However they are worded, all statements below give machine-learned estimates of the named method's results, not calculations or measurements. Some random noise has been added.

Density functional theory with ML-predicted HSE puts the binding energy E_b (neutral pair from neutral constituents, > 0 is attractive) for a nickel interstitial defect adjacent to a lanthanum substitutional on hafnium in zircon-type HfSiO4 at about 6.11 eV.
Using ML-predicted HSE, we find that the E_bind (neutral pair from neutral constituents, energy released on pairing) for the Hf(Ga)-Nb(Ga) complex in zinc-blende AsGa (F-43m) is about 0.72 eV.
Density functional theory with ML-predicted HSE puts the binding energy (positive if they attract) (between neutral defects) for the tungsten-cobalt pair (W_Ga–Co_i) in cubic gallium arsenide at 1.33 eV.
The ML-predicted HSE prediction for the Eb (neutral pair from neutral constituents, positive = bound) of H on O's site next to Te on O's site in cubic Y2O3 (Ia-3) is 0.9 eV.
System: the (Cr$_\text{Sn}$ + v$_\text{O}$) complex in cassiterite (SnO$_2$); functional: ML-predicted HSE; binding energy (isolated defects minus complex) for neutral defects: about 1.92 eV.
The predicted binding energy (neutral pair from neutral constituents, > 0 is attractive) for the arsenic-silicon pair (AsO–SiHf) in o-HfO2 (Pca21), using ML-predicted HSE, is about 1.66 eV.
Method: ML-predicted HSE; property: E_bind for neutral pair from neutral constituents (> 0 is attractive); structure: a complex of O at the F position and H at the F position in CaF₂ (Fm-3m, cubic); value: 3.3 eV.
ML-predicted HSE predicts the pair binding energy (neutral pair from neutral constituents, energy cost of separating the pair) for an interstitial Au atom next to an Ag-for-In substitution in bixbyite diindium trioxide to be 1.69 eV.
If ML-predicted HSE is used for the Coᵢ-N_O associate in ZnGaInO₄ (P2/m, an ordered alloy), the resulting association energy for neutral pair from neutral constituents (energy released on pairing) is 2.3 eV.
